| Crystal | Symmetry | Case | Functional | Remark | Result |
|---|---|---|---|---|---|
| Rb₂NaSiH₃S₂ | I4cm | - | ML-HSEsol | - | ΔEf -0.74 eV atom⁻¹ |
| SrEr2Se4 | Pnma | - | ML-DFT-r2SCAN | - | electronic dielectric permittivity εel (r2SCAN meta-GGA) 6.19 |
| Se2N3O | R3 | neutral Se vacancy, Se-rich | ML-DFT-r2SCAN | - | energy of formation 0.40 eV |
| a-Al-Sr-O (cation ratio Al:Sr = 92:8) | - | - | ML-DFT-r2SCAN | a learned potential made the glass | predicted energy gap including band tails 4.07 eV |
| a-Te-Se-Ge-Sb (26 at.% Se, 23 at.% Ge and 21 at.% Sb, balance Te) | - | - | ML-r2SCAN+rVV10 | a learned potential made the glass | density ρ 5.33 g/cm³ |
| C₅H₈N₄O₆ | P1̄ | - | ML-r2SCAN+rVV10 | - | modulus of elasticity in shear 9.3 GPa |
| M23C6-type Mo₂Cr₂₁C₆(110) slab | - | - | ML-RPBE | - | energy of hydrogen adsorption with the revised Perdew–Burke–Ernzerhof (RPBE) functional -0.86 eV |
| InGa₃Se₄(201̄) slab | Pm | - | ML-r2SCAN+rVV10 | - | surface energy 0.40 J/m^2 |
| Pd₄Tl₃ | Cmcm | - | ML-DFT-r2SCAN | - | modulus of elasticity in shear 25.0 GPa |
| Na₃NbO₄ | C2/m | - | ML-DFT-r2SCAN | - | lattice contribution to the thermal conductivity at 300 K (directional average, single isotope per element, r2SCAN + BTE) 2.04 W/(m·K) |
| Zn₂VO₄(OH) | Pnma | H monovacancy | ML-DD-RSH-CAM | further charges may be stable | acceptor level (-/0) above Ev 2.47 eV |
| C₄H₂O₄N₂ | P2₁/c | - | ML-r2SCAN+U and HSE06 | - | static relative permittivity 3.93 |